Calculated results with some random noise added

| Formula | Space group | System | Method | Remark | Migration barrier (in all three dimensions) [eV] |
|---|---|---|---|---|---|
| zinc-blende BN | No. 216 | interstitial F diffusion, q = -1 | approximate hybrid DFT (HSE06) | r2SCAN's barrier changed by -0.42 eV from the smaller supercell to the larger, so it may not be converged in the cell's size | 1.04 |